Task: estimate the ML-r2SCAN+rVV10 result for NdHg(111) on top of BaSnO3(110) (remark: this method failed a lab check).
Answer: work of separation per unit area 2.83 J m⁻²

Task: estimate the ML-r2SCAN and r2SCAN+rVV10 result for MgAl2GaAg3Hg2Se9 [Cm].
Answer: static dielectric constant ε0 11.8

Q: What does ML-r2SCAN+rVV10 give for Fe(110) on Sr-terminated SrHfO3(010) (remark: this method failed a lab check)?
A: The interface separation energy is 1.24 J m⁻².

Task: estimate the ML-r²SCAN result for ZrCoAl4Si [P4/mmm].
Answer: predicted E_gap 0.00 eV

Task: estimate the ML-r²SCAN result for amorphous Al29Ta13Se58 (remark: a learned potential made the glass).
Answer: dielectric constant κ (static) 11.3

Task: estimate the ML-r²SCAN result for a (111) slab of Hf3Si [Pm-3m].
Answer: surface energy 1.70 J m⁻²

Q: What does ML-r²SCAN give for Ta6V3Co2Ni12Pt9 [Pmmm]?
A: The formation energy from the elements is -0.46 eV atom⁻¹.

Q: What does ML-r²SCAN give for the (11-20) surface of ErAgSn [P63mc]?
A: The electron work function is 4.15 eV.

Task: estimate the ML-r²SCAN result for (H3O)2RbAlF6 [Pa-3].
Answer: hole effective mass 25.5 mₑ

Task: estimate the ML-HSE06 result for Cu4Cr3Os(HVO4)4(VO4)4·8H2O [P1].
Answer: predicted E_gap 1.65 eV

Task: estimate the ML-r2SCAN+U result for SnCuAs2O7 [P2/m].
Answer: hole effective mass 9.0 mₑ

Task: estimate the ML-r2SCAN+U on a learned potential's paths result for vacancy-mediated O self-diffusion in CrO2 (chromium dioxide) [P42/mnm] (ion charge: -2, path: the easiest).
Answer: migration energy ΔEm 1.01 eV